Sb36Si16W27Pb21 glass by ML-r2SCAN with HSE06's shift (remark: a learned potential made the glass; this method failed a lab check) → predicted optical band gap (Tauc) 1.27 eV
orthorhombic LaCu3Pt3 in Pmmn by ML-DFT-r2SCAN → electrical resistivity at 300 K 18.6 uOhm cm
CoAu on amorphous ZrO2 by ML-DFT-r2SCAN (remark: a learned potential made the glass; this method failed a lab check) → effective gate work function φ_m,eff 4.68 eV
face-centered cubic Au, dilute Fe solute by ML-DFT-r2SCAN → dissolution energy from the elemental solute 0.48 eV